Neural-network predictions for real and hypothetical materials (not simulated directly).

Task: estimate the ML-r2SCAN with HSE06 band edges result for Co at the Hf position (Co_Hf) in Zn4HfN4 (Pnma, orthorhombic) (remark: further charges may be stable).
Answer: (+1/0) defect level above the top of the valence band 0.78 eV

Q: What does ML-HSE give for Br at the Se position (Br_Se) in Cs3GeSe3 (C2/m, monoclinic) (remark: further charges may be stable)?
A: The (+1/0) defect level above the top of the valence band is 1.64 eV.

Q: What does ML-HSE give for Nb at the Zr position (Nb_Zr) in K2ZrSi3O9 (P6_3/m, hexagonal) (remark: further charges may be stable)?
A: The (+1/0) defect level above the top of the valence band is 4.18 eV.

Task: estimate the ML-r2SCAN with HSE06 band edges result for a vacant S site (Va_S) in Mg4Zn2Se5S (Pc, monoclinic) (remark: further charges may be stable).
Answer: (+1/0) defect level above the top of the valence band 1.66 eV

Task: estimate the ML-HSE result for Si on the Ca site (Si_Ca) in dicalcium silicate (P-62c, hexagonal) (remark: further charges may be stable).
Answer: (+1/0) defect level above the top of the valence band 4.22 eV

Task: estimate the ML-r2SCAN with HSE06 band edges result for F at the O position (F_O) in BaAg2MgV2O8 (P-3, trigonal) (remark: further charges may be stable).
Answer: (+1/0) defect level above the top of the valence band 2.76 eV

Q: What does ML-r2SCAN+rVV10 with HSE06 band edges give for Sb on Mo's site in MoO3 (P21/m) (remark: further charges may be stable)?
A: The (+1/0) defect level above the top of the valence band is 1.30 eV.

Q: What does ML-r2SCAN with HSE06 band edges give for Tm at the Zr position (Tm_Zr) in Ca2Gd3Zr3O16 (P1, triclinic) (remark: further charges may be stable; 4f levels left out)?
A: The (+1/0) defect level above the top of the valence band is 0.55 eV.

Task: estimate the ML-DD-RSH-CAM result for I on O's site in Ti(SeO3)2 (P21/c) (remark: further charges may be stable).
Answer: (+1/0) defect level above the top of the valence band 3.79 eV

Q: What does ML-DD-RSH-CAM give for a vacant Se site (Va_Se) in Sc4SeTe5 (C2/m, monoclinic) (remark: further charges may be stable)?
A: The (+1/0) defect level above the top of the valence band is 0.37 eV.

Q: What does ML-HSE give for a vacant N site (Va_N) in lithium gallium nitride (Ia-3, cubic) (remark: further charges may be stable)?
A: The (+1/0) defect level above the top of the valence band is 3.10 eV.

Task: estimate the ML-DD-RSH-CAM result for F on O's site in KLi4NbO5 (P-1) (remark: further charges may be stable).
Answer: (+1/0) defect level above the top of the valence band 5.61 eV

Q: What does ML-HSE give for Sb at the Sn position (Sb_Sn) in Cu2CdSnTe3S (Cm, monoclinic) (remark: further charges may be stable)?
A: The (+1/0) defect level above the top of the valence band is 0.44 eV.

Q: What does ML-r2SCAN with HSE06 band edges give for Ru on Cu's site in Cu2ZnSnSeS3 (P1) (remark: further charges may be stable)?
A: The (+1/0) defect level above the top of the valence band is 0.71 eV.

Task: estimate the ML-r2SCAN with HSE06 band edges result for H in an interstitial position (H_i) in γ-orthorhombic boron (remark: further charges may be stable).
Answer: (+1/0) defect level above the top of the valence band 2.19 eV

Q: What does ML-HSE give for Cl at the S position (Cl_S) in TlAlP2S7 (C2, monoclinic) (remark: further charges may be stable)?
A: The (+1/0) defect level above the top of the valence band is 1.71 eV.

Task: estimate the ML-DD-RSH-CAM result for P vacancy in MgHgSn2P4 (I-42m) (remark: further charges may be stable).
Answer: (+1/0) defect level above the top of the valence band 0.70 eV

Q: What does ML-HSE give for P at the S position (P_S) in Zn3MnFe8S16 (P-42_1c, tetragonal) (remark: further charges may be stable)?
A: The (+1/0) defect level above the top of the valence band is 0.44 eV.

Q: What does ML-r2SCAN+rVV10 with HSE06 band edges give for a Hg self-interstitial (Hg_i) in MgHg3S4 (P-43m, cubic) (remark: further charges may be stable)?
A: The (+1/0) defect level above the top of the valence band is 1.38 eV.

Q: What does ML-HSE give for Ti on the Ho site (Ti_Ho) in Ho12TiO20 (I23, cubic) (remark: further charges may be stable; 4f levels left out)?
A: The (+1/0) defect level above the top of the valence band is 3.76 eV.

Task: estimate the ML-HSE result for Ba at the O position (Ba_O) in gallium niobate (C2/m, monoclinic) (remark: further charges may be stable).
Answer: (+1/0) defect level above the top of the valence band 4.08 eV

Task: estimate the ML-HSE result for Sb on Ge's site in Cu2CoGeSe4 (I-42m) (remark: further charges may be stable).
Answer: (+1/0) defect level above the top of the valence band 0.59 eV

Q: What does ML-HSE give for N at the O position (N_O) in yttrium pentaphosphate (C2/c, monoclinic) (remark: further charges may be stable)?
A: The (+1/0) defect level above the top of the valence band is 0.46 eV.

Task: estimate the ML-r2SCAN with HSE06 band edges result for Nb at the Hf position (Nb_Hf) in Ra2HfO4 (Pna2_1, orthorhombic) (remark: further charges may be stable).
Answer: (+1/0) defect level above the top of the valence band 3.87 eV

Q: What does ML-HSE give for a P self-interstitial (P_i) in MgMn2P2 (P-3m1, trigonal) (remark: further charges may be stable)?
A: The (+1/0) defect level above the top of the valence band is 0.57 eV.

Q: What does ML-DD-RSH-CAM give for Te at the Sb position (Te_Sb) in rubidium antimonide (P6_3/mmc, hexagonal) (remark: further charges may be stable)?
A: The (+1/0) defect level above the top of the valence band is 0.94 eV.

Task: estimate the ML-DD-RSH-CAM result for a vacant O site (Va_O) in Cd3MgTa2O9 (P-3m1, trigonal) (remark: further charges may be stable).
Answer: (+1/0) defect level above the top of the valence band 4.30 eV

Task: estimate the ML-r2SCAN with HSE06 band edges result for Cl at the O position (Cl_O) in Ca2SnHg2N4O7 (P-3m1, trigonal) (remark: further charges may be stable).
Answer: (+1/0) defect level above the top of the valence band 1.57 eV

Q: What does ML-r2SCAN with HSE06 band edges give for Hf on La's site in La2Zr2O7 (C2/m) (remark: further charges may be stable)?
A: The (+1/0) defect level above the top of the valence band is 5.16 eV.

Q: What does ML-HSE give for a vacant La site (Va_La) in FrLaZn3HgSe6 (P2_1/c, monoclinic) (remark: further charges may be stable)?
A: The (+1/0) defect level above the top of the valence band is 0.58 eV.

Q: What does ML-r2SCAN+rVV10 with HSE06 band edges give for a vacant Ba site (Va_Ba) in BaXeF8 (P422, tetragonal) (remark: further charges may be stable)?
A: The (+1/0) defect level above the top of the valence band is 1.07 eV.